Machine-learning estimates, not calculations

At the estimated r2SCAN+rVV10 level, an Ag$_2$BaSnS$_4$(010)/germanium disulfide (001) stack shows a work of separation of 0.2 J/m².
At the estimated r2SCAN+rVV10 level, a β-Co(100)/MgCu$_2$(100) stack shows a work of separation of 3.5 J/m².
At the estimated r2SCAN+rVV10 level, a cubic copper(I) iodide (100)/MgMoN$_2$(10$\bar{1}$2) stack shows a work of separation of 0.8 J/m².
At the estimated r2SCAN+rVV10 level, I41md NbP(101) on I4/m Ti4O5(100) shows a work of separation of 2.6 J/m².
At the estimated r2SCAN+rVV10 level, a LaGa$_2$(10$\bar{1}$1)/ThRh$_3$(100) stack shows a work of separation of 3.9 J/m².
According to estimated r2SCAN+rVV10, a VNi$_3$(112)/Ca$_2$AsI(0001) stack (remark: this method failed a lab check: work of separation) has a work of separation of 0.7 J/m².
At the estimated r2SCAN+rVV10 level, an YZn(100)/strontium hafnate (101) stack (remark: this method failed a lab check: work of separation) shows a work of separation of 1.6 J/m².
At the estimated r2SCAN+rVV10 level, a Hf$_5$Ge$_3$(10$\bar{1}$0)/Rb$_2$PtS$_2$(001) stack (remark: this method failed a lab check: work of separation) shows a work of separation of 0.5 J/m².
At the estimated r2SCAN+rVV10 level, an indium monotelluride (111)/barium magnesium niobate (0001) stack (remark: this method failed a lab check: work of separation) shows a work of separation of 0.9 J/m².
According to estimated r2SCAN+rVV10, a Ti$_3$O(0001)/TmAu(111) stack has a work of separation of 3.3 J/m².
According to estimated r2SCAN+rVV10, Fm-3m HfB12(100) on R-3m Sb(0001) has a work of separation of 0.9 J/m².
According to estimated r2SCAN+rVV10, a chromium monoboride (010)/yttrium pyrogermanate (001) stack (remark: this method failed a lab check: work of separation) has a work of separation of 1.7 J/m².